Neural-network predictions for possibly hypothetical materials (not first-principles results):

With ML-r2SCAN+U, we obtain for AlSi2O6 [I41md] a predicted band gap of 2.45 eV.
With ML-r2SCAN meta-GGA, we obtain for Eu₂(CN₂)Br₂ [C2/m, monoclinic] a hole mass of 25.3 m_e.
With ML-r2SCAN meta-GGA, we obtain for Ba₆MgCd₂B₆O₁₈ [Ccce, orthorhombic] (remark: without LO-TO splitting) a highest zone-center phonon of 1336 cm⁻¹.
With ML-r2SCAN with HSE06 band edges, we obtain for V_Ca in CaAg₂SiSe₄ [I222, orthorhombic] (remark: further charges may be stable) a transition level above valence band (0/-1) of 0.01 eV.
With ML-r2SCAN+rVV10, we obtain for amorphous Hf60Cu17Si12Al11 oxide (remark: a learned potential made the glass) a density of 7.62 g/cm³.
Calculations on KDy3NbTl3S8 [Pma2] with ML-HSE06 hybrid DFT (remark: 4f levels left out) yield a predicted band gap of 0.95 eV.
With ML-r2SCAN meta-GGA, we obtain for a single zirconium impurity atom in iridium [Fm3̄m, cubic] a heat of solution from its element of -2.32 eV.
With ML-r2SCAN+U+rVV10, we obtain for LaAl3(BO3)4 [P-1] a shear modulus of 91 GPa.
With ML-r2SCAN meta-GGA, we obtain for a Be₃Pt gate on amorphous ZrO₂ (remark: a learned potential made the glass) a unrelaxed work of separation of 3.50 J/m².
Calculations on cesium trichlorocuprate(II) [C2/c, monoclinic] with ML-r2SCAN+U+rVV10 yield an electron effective mass of 15.5 electron masses.
Calculations on hexagonal NbN(101̄0)/tetragonal Ca₂ZnN₂(001) with ML-r2SCAN+rVV10 with HSE06 band edges (remark: this method failed a lab check) yield an electron barrier of 1.43 eV.
With ML-r2SCAN meta-GGA, we obtain for NaSnF₆·H₂O [Imma, orthorhombic] (remark: without LO-TO splitting) a highest zone-center phonon of 3775 cm⁻¹.
Calculations on Nb₂AlC on top of AlSb(110) with ML-r2SCAN with HSE06 band edges (remark: this method failed a lab check) yield an electron barrier of 0.73 eV.
With ML-HSE06 hybrid DFT, we obtain for Rb₂VTe₃ [P1̄, triclinic] an electronic permittivity of 5.11.
With ML-r2SCAN+rVV10, we obtain for melt-quenched amorphous Si₆₁C₇N₁₃H₁₉ (at.%, 2.279 g/cc) (remark: a learned potential made the glass) a Young's modulus of 112 GPa.
With ML-r2SCAN+rVV10, we obtain for tetragonal BaTe₃(101) on tetragonal HfO₂(001) (remark: this method failed a lab check) a work of separation of 0.53 J/m².
Calculations on a dilute Ga solute in As [R-3m] with ML-r2SCAN+rVV10 yield a heat of solution from its element of 0.13 eV.
Calculations on Sn and O on each other's sites in Cu3Sn4O12 [Im-3] (charge: 0) with ML-r2SCAN meta-GGA yield an energy to exchange two nearby atoms of 8.41 eV.
With ML-r2SCAN+rVV10, we obtain for RuAl(110) on CaF2(111) (fluorite structure) (remark: this method failed a lab check) a work of separation of 0.47 J/m².
Calculations on BaY₂Si₂S₈ [Cc, monoclinic] with ML-r2SCAN+rVV10 yield a bulk modulus of 44.1 GPa.
Calculations on Li₁₂N₂Br₂F₈ [P2₁/c, monoclinic] with ML-r2SCAN+D4 yield a formation energy of -2.39 eV per atom.
With ML-r2SCAN meta-GGA, we obtain for Th₂Zn₂NiIr [P1̄, triclinic] a shear modulus of 31.2 GPa.
Calculations on a Ba₂Y₄MnFe₂Sn₁₈(021) slab [Cmmm, orthorhombic] with ML-RPBE yield an adsorption energy of H by RPBE of -0.06 eV.
Calculations on In₂UI₂Br₄ [C2/m, monoclinic] with ML-HSE06 hybrid DFT yield a predicted band gap of 2.64 eV.
With ML-r2SCAN meta-GGA, we obtain for melt-quenched amorphous (ZnO)₀.₄₉₂(SiO₂)₀.₄₁₅(Nb₂O₅)₀.₀₄₄(Al₂O₃)₀.₀₄₉ (remark: a learned potential made the glass) a static dielectric constant of 8.7.
Calculations on the (112) surface of CaAg2F12 [P-4m2] (from the bulk band edges) with ML-HSE06 hybrid DFT yield an ionization energy of 10.79 eV.
With ML-r2SCAN+rVV10, we obtain for P21/c Bi2O3(11-1) on Fm-3m CaO(100) (remark: this method failed a lab check) a work of separation of 0.61 J/m².
Calculations on P63/mmc Ti2AlC(0001) on Cm AlGa3N4(010) [wurtzite (11-20)] with ML-r2SCAN+rVV10 with HSE06 band edges (remark: this method failed a lab check) yield an electron barrier of 0.99 eV.
Calculations on TaC on top of AlN(0001) with ML-r2SCAN with HSE06 band edges (remark: this method failed a lab check) yield an electron barrier of 1.99 eV.
Calculations on Mo₂CoPtO₆ [P2₁/c, monoclinic] with ML-r2SCAN+U yield an electron effective mass of 3.3 electron masses.
Calculations on PtGe on CdTe(110) with ML-r2SCAN meta-GGA yield an interface energy of 0.79 J/m².
With ML-RPBE, we obtain for a Ba₈PdAu₃(123̄2) slab [R3̄m, rhombohedral] an adsorption energy of Cl by RPBE of -2.68 eV.